Machine-learning estimates, not calculations

Q: What does ML-predicted r2SCAN+rVV10 give for LuIr₂(110) on HgPo(110)?
A: The W_sep is 2.66 J m-2.

Q: What does ML-predicted r2SCAN+rVV10 give for Nb₃Sn(111) on CdCl₂(0001) (remark: this method failed a lab check: work of separation)?
A: The W_sep is 0.6 J m-2.

Q: What does ML-predicted r2SCAN+rVV10 give for Fm-3m NiSi2(110) on P6/mmm TaB2(10-11)?
A: The W_sep is 2.3 J m-2.

Q: What does ML-predicted r2SCAN+rVV10 give for Ti(0001) on LiGaO2(100) (β-NaFeO2 structure) (remark: this method failed a lab check: a work of adhesion's change between two substrates)?
A: The W_sep is 3.02 J m-2.

Q: What does ML-predicted r2SCAN+rVV10 give for Nb₃Se₄(101̄0) on TmN(100) (remark: this method failed a lab check: work of separation)?
A: The W_sep is 1.67 J m-2.

Q: What does ML-predicted r2SCAN+rVV10 give for Ta₅B₆(010) on Ga₂S₃(010) (remark: this method failed a lab check: work of separation)?
A: The W_sep is 1.31 J m-2.

Task: estimate the ML-predicted r2SCAN+rVV10 result for ZrN(100) on Na₂S(111) (remark: this method failed a lab check: work of separation).
Answer: W_sep 0.48 J m-2

Q: What does ML-predicted r2SCAN+rVV10 give for LaRh₂(110) on YNiSb(110) (remark: this method failed a lab check: work of separation)?
A: The W_sep is 2.52 J m-2.

Q: What does ML-predicted r2SCAN+rVV10 give for Pm-3n Mo3Si(100) on Fd-3m YNi2(100)?
A: The W_sep is 4.35 J m-2.

Q: What does ML-predicted r2SCAN+rVV10 give for rhombohedral LaAlO₃(101̄4) on LaFeO₃(100)?
A: The W_sep is 3.35 J m-2.

Task: estimate the ML-predicted r2SCAN+rVV10 result for Ag₂BaGeS₄(110) on CsCuO(110).
Answer: W_sep 0.53 J m-2

Q: What does ML-predicted r2SCAN+rVV10 give for F-43m TiNiSn(100) on Pm-3m SrTiO3(100)?
A: The W_sep is 1.75 J m-2.

Task: estimate the ML-predicted r2SCAN+rVV10 result for Cd(101̄1) on Sr₄As₂O(101) (remark: this method failed a lab check: work of separation).
Answer: W_sep 1.07 J m-2

Q: What does ML-predicted r2SCAN+rVV10 give for monoclinic MoO₂(101̄) on BaAg₂(011)?
A: The W_sep is 1.41 J m-2.

Task: estimate the ML-predicted r2SCAN+rVV10 result for Pmc21 AlGaN2(100) [wurtzite (11-20)] on Pbca HfO2(011).
Answer: W_sep 2.07 J m-2

Task: estimate the ML-predicted r2SCAN+rVV10 result for Ni₃Sn₄(100) on Y₄C₅(010).
Answer: W_sep 2.66 J m-2